K₄Na₂In₂TeI₉ in P-1 by ML-DFT (r2SCAN) → r2SCAN high-frequency relative permittivity 3.64
TmLuO₂(O₂) in P-1 by ML-r2SCAN+rVV10 → compression modulus 171 GPa
Na₂PtO₃ in C2/c by ML-HSE06 with spin-orbit coupling where it matters, averaged at 300 K, over all directions → direction-averaged hole mass from HSE06 2.59 m_0
Ag₃CoGe₂ in Imma by ML-DFT (r2SCAN) → estimated energy gap 0.00 eV
Ag₃Co₄O₈ in C2/m by ML-r2SCAN+U → effective mass of holes 2.84 m_0
CsInSb₄ in Fdd2 by ML-DFT (r2SCAN) → r2SCAN high-frequency relative permittivity 11.5
InGa3P4 in Pmn21, (010) surface by ML-DFT (r2SCAN) → ionisation energy 5.42 eV
FeSnP₂ in I-42d, Sn monovacancy by ML-r2SCAN with HSE06 band edges (remark: further charges may be stable) → (+/0) CTL above the VBM 0.37 eV
Ag₂Zn₅Sn₅ in C2/m by ML-DFT (r2SCAN) → estimated energy gap 0.00 eV
ZrGe2 on AlGaN2(10-10) by ML-r2SCAN with HSE06 band edges (remark: this method failed a lab check) → n-type Schottky barrier height 1.57 eV
LaSn₃ (111) on SrTiO₃ (100) by ML-r2SCAN+rVV10 with HSE06 band edges (remark: this method failed a lab check) → n-type Schottky barrier height 0.14 eV
KBaScWO₆ in F-43m by ML-DFT (r2SCAN) → compression modulus 160 GPa